Predictions of a model fitted to DFT for real and hypothetical materials.

NdRb5S4 (space group No. 12); ML-HSEsol (remark: 4f levels left out); estimated electronic band gap: 2.89 eV
interface of GaP with In0.625Al0.3125Ga0.0625P, (001) orientation, at the in-plane lattice constant of GaSb; ML-HSE06 + SOC (remark: this method failed a lab check); barrier height for electrons going from GaP to In0.625Al0.3125Ga0.0625P: 0.47 eV
I4/mmm TiAl3(101) on P4/nmm LaOF(101); ML-r²SCAN+rVV10 with HSE06 band edges (remark: this method failed a lab check); electron injection barrier: 2.29 eV
monolayer antimonene on ZrN(100); ML-r²SCAN+rVV10 with HSE06 band edges (remark: this method failed a lab check); electron injection barrier: 0.52 eV
CuMg15O96Ta32 (space group No. 5); ML-hybrid DFT (HSE06); estimated electronic band gap: 3.03 eV
Mg4MnO8Ti (space group No. 2); ML-r²SCAN+U; modulus of rigidity: 95 GPa
alpha-Li4O8P2Zn; ML-DFT (r2SCAN); hole effective mass: 9.1 m₀
Zn3Sn–amorphous HfO2 interface; ML-DFT (r2SCAN) (remark: a learned potential made the glass; this method failed a lab check); effective work function (EWF): 3.99 eV